# Surrogate-model predictions for possibly hypothetical materials (not first-principles results)

crystal, symmetry, system, theory, result
LaRhSe3, Pnma, -, ML-r2SCAN+rVV10, bulk modulus 89 GPa
Al, Fm-3m, dilute Ba solute, ML-r²SCAN, heat of solution from its element 3.25 eV